Rough figures, taken from calculations and perturbed at random

{"formula": "monoclinic indium gallium zinc oxide", "sg": "P2/m, no. 10", "case": "complex of substitutional Li on the Zn site and substitutional Li on the Zn site, modeled as an ordered alloy", "xc": "approximate hybrid DFT (HSE06)", "remark": "the host may rearrange around Li_Zn–Li_Zn(0)", "trap level Et − Ev (0/−) [eV]": 0.55}
{"formula": "alpha-Al2O3", "sg": "R-3c", "case": "F on O's site next to La on Al's site", "xc": "approximate hybrid DFT (HSE06)", "remark": "the host may rearrange around F_O–La_Al(+3)", "trap level Et − Ev (3+/2+) [eV]": -0.28}
{"formula": "monoclinic zirconium oxide", "case": "complex of substitutional Ga on the Zr site and substitutional Ca on the Zr site", "xc": "approximate hybrid DFT (HSE06)", "remark": "the host may rearrange around Ca_Zr–Ga_Zr(0); the host may rearrange around Ca_Zr–Ga_Zr(-1)", "trap level Et − Ev (0/−) [eV]": 1.12}
{"formula": "4H-carborundum", "sg": "P63mc, no. 186", "case": "complex of a C vacancy defect and substitutional S on the C site", "xc": "approximate hybrid DFT (HSE06)", "trap level Et − Ev (+/0) [eV]": 1.39}
{"formula": "antiferrodistortive strontium titanium oxide", "case": "complex of a Sr vacancy defect and substitutional Nb on the Ti site", "xc": "approximate hybrid DFT (HSE06)", "remark": "sensitive to the host's soft mode; the perfect host can distort, which the reference lacks; the host may rearrange around Nb_Ti–v_Sr(+2); a lower state of Nb_Ti–v_Sr(+2) may be missing", "trap level Et − Ev (2+/−) [eV]": 0.6}
{"formula": "gallium mononitride", "case": "complex of substitutional Li on the Ga site and substitutional C on the Ga site", "xc": "approximate hybrid DFT (HSE06)", "trap level Et − Ev (+/0) [eV]": 0.29}
{"formula": "β-trisilicon tetranitride", "case": "complex of substitutional Mg on the Si site and substitutional Hf on the Si site", "xc": "approximate hybrid DFT (HSE06)", "trap level Et − Ev (−/2−) [eV]": 1.69}
{"formula": "2H-WS2", "sg": "P63/mmc", "case": "Mo on W's site next to a vacancy of W", "xc": "approximate hybrid DFT (HSE06)", "trap level Et − Ev (−/2−) [eV]": 0.42}
{"formula": "BN", "sg": "F-43m", "case": "C on N's site next to O on N's site", "xc": "approximate hybrid DFT (HSE06)", "trap level Et − Ev (+/0) [eV]": 0.04}
{"formula": "germanium", "case": "complex of N on a lattice site and In on a lattice site", "xc": "approximate hybrid DFT (HSE06)", "trap level Et − Ev (0/−) [eV]": 1.16}
{"formula": "zinc monoxide", "case": "substitutional N on the O site", "xc": "approximate hybrid DFT (HSE06)", "remark": "the host may rearrange around N_O(+3)", "trap level Et − Ev (3+/0) [eV]": 0.23}
{"formula": "diamond cubic Si", "sg": "Fd-3m", "case": "Al on Si's site next to Au on Si's site", "xc": "approximate hybrid DFT (HSE06)", "trap level Et − Ev (+/0) [eV]": -0.27}
{"formula": "sinoite (disilicon dinitride oxide)", "case": "silicon–nitrogen divacancy", "xc": "approximate hybrid DFT (HSE06)", "remark": "v_N–v_Si can rearrange into a lower defect", "trap level Et − Ev (2+/+) [eV]": 0.18}
{"formula": "aluminium arsenide", "case": "complex of substitutional C on the As site and substitutional C on the As site", "xc": "approximate hybrid DFT (HSE06)", "remark": "at or just beyond a band edge in HSE06", "trap level Et − Ev (−/2−) [eV]": 0.21}
{"formula": "cadmium(II) telluride", "case": "complex of substitutional P on the Te site and substitutional As on the Te site", "xc": "approximate hybrid DFT (HSE06)", "remark": "a lower state of As_Te–P_Te(+1) may be missing", "trap level Et − Ev (+/2−) [eV]": 0.35}
{"formula": "monoclinic hafnium dioxide", "case": "complex of substitutional Y on the Hf site and substitutional N on the O site", "xc": "approximate hybrid DFT (HSE06)", "remark": "the host may rearrange around N_O–Y_Hf(+5); N_O–Y_Hf(+5) may not be converged", "trap level Et − Ev (5+/4+) [eV]": 0.31}